# Predictions of a model fitted to DFT for materials that may not exist (not first-principles results)

With ML-HSE06, we obtain for SrTe2O6 (C2/m) (remark: without LO-TO splitting) an ω_max(Γ) of 762 cm⁻¹.
With ML-HSE06 + SOC, we obtain for the interface of Ga₀.₁₂₅In₀.₈₇₅As with Al₀.₂₅In₀.₇₅As, (001) orientation, at the in-plane lattice constant of GaP (remark: this method failed a lab check) a hole barrier from In₀.₈₇₅Ga₀.₁₂₅As into In₀.₇₅Al₀.₂₅As of 0.19 eV.
Calculations on glassy Cr₄₇B₃₁P₂₂ with ML-r²SCAN (remark: a learned potential made the glass; the modulus is about 15% above a fully relaxed glass's) yield a modulus of elasticity in tension of 184 GPa.
Calculations on AgAlCl₄ (#65) with ML-r²SCAN yield a conduction-band effective mass of 0.43 m₀.
Calculations on ZrC (Fm-3m) with ML-r²SCAN yield an average linear thermal expansivity at T = 300 K of 5.7 ppm/K.
With ML-r²SCAN, we obtain for La₂PCl₂F (#174) a hole effective mass mp* of 1.73 m₀.
Calculations on the (101̄3) surface plane of Re₂Mo₃C₅ (#187) with ML-r²SCAN yield a surface energy of 3.59 J/m2.
Calculations on the SiC(112̄0) (4H type)/Li(110) interface with ML-r2SCAN+rVV10 with HSE06 band edges yield a Schottky barrier Φn of 1.55 eV.
Calculations on Zn₈La₃O₄N (#197) with ML-r²SCAN yield a Drude plasma frequency of 2.54 eV.
With ML-r2SCAN+rVV10 with HSE06 band edges, we obtain for the Cu₂HgSiTe₄(001) (I4̄2m)/CaMg₂As₂(0001) (P3̄m1) interface a hole barrier from Cu₂HgSiTe₄ into CaMg₂As₂ of -0.32 eV.
With ML-r²SCAN, we obtain for the (001) surface plane of Ta₂W₃ (#139) a work function φ of 3.94 eV.
With ML-r2SCAN+rVV10 with HSE06 band edges, we obtain for NbFeSb(100) (F4̄3m) covered by Cu(100) (Fm3̄m) (remark: this method failed a lab check) a Schottky barrier Φn of 0.51 eV.